Task: estimate the ML-r2SCAN+rVV10 with HSE06 band edges result for La(111) [Fm-3m] on Y2SiO5(10-1) [C2/c] (remark: this method failed a lab check).
Answer: n-type barrier height 1.36 eV

Q: What does ML-r2SCAN+rVV10 with HSE06 band edges give for TbAs(100) [Fm-3m] on Bi12SiO20(110) [I23] (remark: this method failed a lab check; 4f levels left out)?
A: The n-type barrier height is 0.85 eV.